Values estimated by a neural network

* MgZn<sub>3</sub>Te<sub>4</sub> (space group I-42m, no. 121): ML-G0W0 with spin-orbit coupling estimated band gap 2.59 eV
* Ra6Ge2BiIr3O18 (space group P2/c): ML-HSE06 hybrid DFT estimated band gap 1.05 eV
* Rb2TlCuBr4Cl2 (space group I4/mmm): ML-HSE06 hybrid DFT estimated band gap 0.14 eV
* K<sub>6</sub>O(AsO<sub>4</sub>)Cl (space group F-43m, no. 216): ML-HSE06 hybrid DFT estimated band gap 2.99 eV